Throughout this document, values are a machine-learned model's estimates of what the named functional would produce, not calculations or measurements. Some random noise has been added.

For Mo at an interstitial site in the first coordination shell of the Ti interstitial in wurtzite AlN, the pairing energy (isolated neutral defects minus neutral pair, positive if bound) at the ML-predicted HSE06 level of theory is 2.85 eV.
In this work, the neutral-state binding energy for the first-neighbour pair formed by an extra Hf atom between lattice sites and one H atom in place of a host O atom in rock-salt MgO at the ML-predicted HSE06 level is 3.3 eV.
In the ML-predicted r2SCAN description of the Pd(001)/rock salt-type NbN(001) interface with C at a coverage of 1/3 ML (remark: not checked against measurements), the film-substrate work of separation (including relaxation, with the impurity remaining on the surface where it is more stable) is 1.5 J/m2.
Density functional theory with ML-predicted HSE06 puts the pair binding energy (neutral charge states, negative if unbound) for ZrSiO4 (I41/amd) with substitutional Nb on the Si site sitting right next to Ba substituting for Zr at 5.14 eV.
In ML-predicted r2SCAN, the segregation energy (energy change on moving the dopant from inside the semiconductor to its most stable interface site) associated with one Ga atom in place of a host Si atom located at the Si(001)/Ca5Ge3 boundary (remark: an idealized interface) is -1.03 eV.
ML-predicted r2SCAN+rVV10 predicts the relaxed work of separation (impurity left on the energetically preferred surface) for the Cu(001)/CoSi(110) (FeSi structure) junction incorporating Cl at 9.2 atoms per nm² (remark: this method has passed no lab check, and failed one on pairs that react) to be 1.0 J/m².
